Estimated by a model fitted to DFT

β-Ga2O3, one Ga atom in an interstitial position next to one Lu atom in place of a host Ga atom by ML-predicted HSE06 => binding energy (positive if they attract) (between neutral defects) 0.23 eV
zinc-blende GaAs, As_Ga-Li_i complex by surrogate HSE06 (remark: shallow levels aren't counted) => +1/-1 charge-state transition energy above the VBM 1.32 eV
2H-WSe2 (space group P63/mmc), B at a W site paired with a F atom at an interstitial site by surrogate HSE06 (remark: shallow levels aren't counted) => energy of the -1/-2 transition above the valence band top 0.68 eV
monoclinic HfO2 (space group P21/c), Y_Hf-O_i pair by estimated HSE06 => binding energy (positive if they attract) (Y_Hf(0) + O_i(+2) → Y_Hf–O_i(+2)) 0.72 eV
SiC (space group P63mc), Sc(Si) diffusing via V(Si) in charge state +1, 4H by estimated r2SCAN => migration barrier 5.54 eV
ZnS (space group F-43m), vacancy-mediated Cu diffusion, zinc-blende, on Zn's site, paired with a vacancy of Zn, charge -3 by ML-r2SCAN => rate-limiting migration barrier 1.33 eV
ZrO2 (space group P21/c), migration of interstitial Pt, monoclinic, charge +1 by ML-predicted r2SCAN => rate-limiting migration barrier 2.88 eV
C (space group Fd-3m), Si_C-Mn_i pair by ML-predicted HSE06 (remark: shallow levels aren't counted) => energy of the +1/0 transition above the valence band top 3.91 eV
zinc-blende AlAs, interstitial Mo atom in charge state +2 by surrogate HSE06 => migration barrier 1.47 eV
GaP, +3 state of Co in interstitial configuration, zinc-blende by ML-predicted HSE06 => migration barrier 1.3 eV
α-Al2O3, Si replacing an O atom beside Be replacing an Al atom by ML-predicted HSE06 => binding energy for all-neutral constituents 3.38 eV
wurtzite AlN (space group P63mc), substitutional Fe on the Al site next to a single Ga atom replacing N by ML-estimated HSE06 => energy released by the reaction Fe_Al(-1) + Ga_N(0) → Fe_Al–Ga_N(-1) 1.33 eV